Predictions of a model fitted to DFT for known or invented materials (not simulated directly)

Li2CdCl4 [Imma], (112) surface, from the bulk band edges; ML-r²SCAN+rVV10; E_vac − E_VBM 7.76 eV
LiCu2Mg2Be2V3S10 [P21, No. 4]; ML-r²SCAN, without spin-orbit coupling, over all directions; electron effective mass m* 6.3 m0
Al0.875In0.125As/Ga0.8125Al0.1875As interface, coherently strained to (110)-oriented GaAs; ML-HSE06 with spin–orbit coupling (remark: this method failed a lab check); E_c(second layer) - E_c(first layer) 0.03 eV
LaBi7O12 [Pca21, No. 29]; ML-DFT-r2SCAN; electron effective mass m* 0.68 m0
a-SiO2/a-HfO2 interface with P–V oxide interlayer (cation ratio 50:50); ML-DFT-r2SCAN (remark: a learned potential made the glass; this method failed a lab check; the HfO2 is largely crystalline); threshold voltage shift -0.387 V
LiScO2 [Ia-3d, No. 230]; ML-DFT-HSE06; predicted band-gap energy 5.48 eV
RbBa3Ir2NbO12 (11-20) [R3m, No. 160]; ML-DFT-r2SCAN; γ_surf 0.87 J m-2
BaYSe2F [P4/nmm, No. 129]; ML-r²SCAN+rVV10; electron effective mass m* 0.38 m0